Predictions of a model fitted to DFT for real and hypothetical materials.

Formula; Symmetry; System; Method; Remark; Result
CaAl2S4; Fddd; absolute temperature 300 K; ML-r2SCAN; -; lattice thermal conductivity κ_pure of isotopically pure material 2.7 W m-1 K-1
amorphous Ta61Si28Sr11 oxynitride with 28% N; -; -; ML-r2SCAN; a learned potential made the glass; estimated band gap including tail states 2.7 eV
HfSi2N4; P-3m1; -; ML-r2SCAN; -; formation energy from the elements -1.3 eV per atom
Zr5Pb3Sb(11-22) surface; P63/mcm; -; ML-r2SCAN; -; meta-GGA (r2SCAN) adsorption energy for *N -2.5 eV
SrGaNi; P-3m1; -; ML-r2SCAN+U+rVV10; -; bulk modulus 36 GPa
Y6SnS12; P3121; -; ML-r2SCAN; -; lattice contribution to the thermal conductivity at 300 K (directional average, single isotope per element, r2SCAN + BTE) 1.4 W m-1 K-1
Si1−xGex (x = 0.90625)/Si1−xGex (x = 0.84375) heterostructure on a (001) Si0.25Ge0.75 substrate; -; -; ML-HSE06 + SOC; this method failed a lab check; VBO (first layer relative to the second layer) 0.1 eV
Cs2BaBe3SnO7; Cm; -; ML-HSE06; -; formation energy from the elements -2.3 eV per atom
Bi2TeS2; Cc; tellurium on the sulfur site (Te_S); ML-r2SCAN+rVV10 with HSE06 band edges; further charges may be stable; (0/+1) level relative to the valence band maximum 0.2 eV
La5Si3 on H-terminated diamond(110); -; -; ML-r2SCAN with HSE06 band edges; this method failed a lab check; electron barrier height 3.9 eV
amorphous SiO2–HfO2 dielectric stack incorporating a layer of Gd–W–O with cation fractions of 50% Gd and 50% W; -; -; ML-r2SCAN; "a learned potential made the glass; this method failed a lab check; the HfO2 is largely crystalline"; threshold voltage shift -0.25 V
Y3PSe2(010) surface; Immm; -; ML-r2SCAN+rVV10; -; workfunction 2.6 eV
In2GaAlO6; Cm; -; ML-r2SCAN; -; formation energy from the elements -2.2 eV per atom
Na3PO4; P-421c; -; ML-r2SCAN; -; bulk modulus 55 GPa
Co(TeF3)2(TeF6)2; P21/c; -; ML-r2SCAN+U+rVV10 and HSE06; -; low-frequency dielectric constant 7
Al8Sb7N; C2; (10-1) surface; ML-RPBE; -; RPBE Ead(OOH) 2.6 eV
Ti11Fe3Cu4H9S3O45; Pnma; -; ML-HSE06; -; ε∞ 4.0
MgSm2ZnO5; I4/mcm; -; ML-r2SCAN; -; shear modulus μ 73 GPa
V4InNi3Sn6Rh5; P4/mmm; -; ML-r2SCAN; -; bulk modulus 147 GPa
PbHfxTi1−xO3 (x = 0.25)/KxAg1−xNbO3 (x = 0.5) heterostructure on a (001) GdScO3 substrate; -; -; an ML model of a dielectric-dependent hybrid + SOC; this method failed a lab check; VBO (first layer relative to the second layer) 0.6 eV
Zn2SnSiP4; I-4; tin on the zinc site (Sn_Zn); ML-DD-RSH-CAM; further charges may be stable; (0/+1) level relative to the valence band maximum 1.7 eV
BaxSr1−xHfO3 (x = 0.5)/AgTaxNb1−xO3 (x = 0.5) heterostructure on a (001) KTaO3 substrate; -; -; an ML model of a dielectric-dependent hybrid + SOC; this method failed a lab check; VBO (first layer relative to the second layer) -1.0 eV
Ca2CdP2(132) surface; Cmc21; -; an ML model of the study of adsorption in HSE06+D4 (starting from r2SCAN's structures); -; HSE06-D4 Ead of S -1.3 eV
TiTeSe4; C2/m; -; ML-r2SCAN+rVV10; without LO-TO splitting; highest Γ-point phonon frequency 283 cm^-1